Calculated results with some random noise added

Crystal  Space group  System  Method  Remark  Result
monoclinic HfO2  P21/c, #14  tin–vacancy defect pair (Sn_Hf–V_Hf)  approximate hybrid DFT (HSE06)  the host may rearrange around Sn_Hf–v_Hf(0); the host may rearrange around Sn_Hf–v_Hf(-1); Sn_Hf–v_Hf can rearrange into a lower defect  transition level above valence band (0/-1) 0.56 eV
α-quartz SiO2  P3221, #154  aluminum–zirconium defect pair (Al_Si–Zr_Si)  approximate hybrid DFT (HSE06)  -  transition level above valence band (0/-1) 1.42 eV
diamond cubic Si  Fd-3m, #227  bismuth-vacancy complex (Bi_Si–V_Si)  approximate hybrid DFT (HSE06)  -  transition level above valence band (+1/0) -0.15 eV
β-Ga2O3  C2/m, #12  germanium–zinc defect pair (Ge_Ga–Zn_Ga)  approximate hybrid DFT (HSE06)  -  transition level above valence band (+1/0) 0.52 eV
2H-AlN  -  carbon–calcium defect pair (C_N–Ca_Al)  approximate hybrid DFT (HSE06)  C_N–Ca_Al(+4) may not be converged  transition level above valence band (+4/0) 0.77 eV
2H-WS2  P63/mmc, #194  sulfur–tungsten divacancy (V_S–V_W)  approximate hybrid DFT (HSE06)  v_S–v_W(-3) may not be converged; at or just beyond a band edge in HSE06  transition level above valence band (-2/-3) 1.88 eV
theta-Al2O3  C2/m  N on O's site next to a vacancy of Al  approximate hybrid DFT (HSE06)  N_O–v_Al can rearrange into a lower defect  transition level above valence band (0/-2) 3.04 eV
β-Si3N4  P63/m, #176  aluminum–magnesium defect pair (Al_Si–Mg_Si)  approximate hybrid DFT (HSE06)  -  transition level above valence band (-2/-3) 2.56 eV
molybdenite (MoS2)  P63/mmc, #194  chlorine–rhenium defect pair (Cl_S–Re_Mo)  approximate hybrid DFT (HSE06)  -  transition level above valence band (+2/+1) 0.11 eV
HfZrO4  Pc  Al on Hf's site next to Mg on Hf's site, an ordered alloy  approximate hybrid DFT (HSE06)  the host may rearrange around Al_Hf–Mg_Hf(0); the host may rearrange around Al_Hf–Mg_Hf(-1)  transition level above valence band (0/-1) 1.33 eV
tetragonal rutile SnO2  -  fluorine–nitrogen defect pair (F_O–N_O)  approximate hybrid DFT (HSE06)  F_O–N_O(+5) may not be converged; the host may rearrange around F_O–N_O(+5)  transition level above valence band (+5/+1) 0.43 eV
anatase (TiO2)  -  magnesium–nitrogen defect pair (Mg_Ti–N_O)  approximate hybrid DFT (HSE06)  -  transition level above valence band (0/-3) 2.01 eV